P41212 Ti5Si4(100) on Pm-3m BaSnO3(100), fit 2 by ML-r2SCAN+rVV10 (remark: this method failed a lab check) => work of separation 3.20 J/m²
RuO<sub>2</sub>(100) [P4<sub>2</sub>/mnm] on top of RbCaF<sub>3</sub>(100) [Pm-3m] by ML-r2SCAN+rVV10 (remark: this method failed a lab check) => work of separation 0.71 J/m²